Approximate values from a learned model for real and hypothetical materials (not first-principles results).

Calculations on the Sr0.5Pb0.5SnO3/Sr0.5Ca0.5ZrO3 heterojunction, (001) orientation, at the in-plane lattice constant of NaTa0.75Sb0.25O3 with an ML model of a dielectric-dependent hybrid+SOC (remark: this method failed a lab check) yield an electron barrier from the first layer into the second of 1.52 eV. Calculations on Li2S6TeZr in R3, rhombohedral with ML-PBE0 yield a static dielectric constant of 22.7. With ML-r²SCAN+rVV10, we obtain for VS4I in P-1 a formation energy of -0.44 eV per atom. Calculations on Sn2MoO5 in P21/c with ML-r²SCAN+rVV10 yield an electron effective mass of 2.9 electron masses. With ML-r2SCAN, we obtain for amorphous Se0.75Si0.14Ta0.11 (remark: a learned potential made the glass) a static dielectric constant of 8.7. Calculations on NbS2/ML MoSSe (S side down) with ML-r²SCAN+rVV10 yield a unrelaxed work of separation of 0.34 J/m². Calculations on the InAlAs (In content 93.75%)/InAlP (In content 93.75%) heterojunction, (001) orientation, at the in-plane lattice constant of In0.375Al0.625P with ML-HSE06+SOC (remark: this method failed a lab check) yield an electron barrier from the first layer into the second of 0.46 eV. With ML-r²SCAN+rVV10 with HSE06 band edges, we obtain for Fm-3m NaF(100) on R-3m RbDyO2(0001) (remark: 4f levels left out) a valence offset (film less substrate) of -6.21 eV. With ML-r2SCAN, we obtain for Al2AuCa4Li(001) surface in I4/mcm, tetragonal a work function of 3.09 eV. Calculations on the amorphous HfO2/Ni3Ru interface with ML-r2SCAN (remark: a learned potential made the glass) yield a unrelaxed work of separation of 1.99 J/m². Calculations on a N-for-Se substitution in Ba3P2Se8 in P2_1/c, monoclinic with ML-r²SCAN+rVV10 with HSE06 band edges (remark: further charges may be stable) yield a transition level above valence band (0/-1) of 0.58 eV. With ML-PBEsol, we obtain for Al2BeTe4 in Fd-3m, cubic a formation energy of -0.28 eV per atom. Calculations on amorphous Te0.42Ge0.24W0.23In0.11O2.17 with ML-r²SCAN with HSE06's shift (remark: a learned potential made the glass; this method failed a lab check) yield a predicted Tauc gap of 3.84 eV. Calculations on the (111) surface of HfYSi in P4/nmm with ML-r2SCAN yield a work function of 3.81 eV. Calculations on a neutral Bi-site vacancy in BiGd6O12 in R-3, rhombohedral (Bi-rich) with ML-r2SCAN yield a formation energy of 7.52 eV. Calculations on Cl6La2O5Sr4 in P6_3mc, hexagonal with ML-HSE06 yield a predicted band gap of 5.32 eV. Calculations on LuO6Y3 in Ia-3, cubic with ML-r²SCAN+rVV10 yield a formation energy of -3.92 eV per atom. With ML-r2SCAN, we obtain for the amorphous HfSiO4/Mg3Hf interface (remark: a learned potential made the glass) a unrelaxed work of separation of 1.41 J/m². Calculations on the amorphous Al2O3/CrRu interface with ML-r2SCAN (remark: a learned potential made the glass; this method failed a lab check) yield an effective work function of 4.24 eV. With ML-r2SCAN, we obtain for the dilute limit of Mn doping in fcc Cu a heat of solution from its element of 0.16 eV. With ML-r²SCAN+rVV10, we obtain for amorphous phosphorus aluminum zirconium oxynitride (Al/(P+Al+Zr) = 0.16, Zr/(P+Al+Zr) = 0.09, N/(N+O) = 0.27) (remark: a learned potential made the glass) a density of 2.93 g/cm³. With ML-RPBE, we obtain for AlCuSTe(010) surface in Cc, monoclinic an adsorption energy of H by RPBE of 0.59 eV. Calculations on AlSnPt2Au in R-3m with ML-r2SCAN yield a plasma frequency of 6.08 eV. Calculations on the dilute limit of Sb doping in Co in Fm-3m, cubic with ML-r2SCAN yield a heat of solution from its element of 0.63 eV.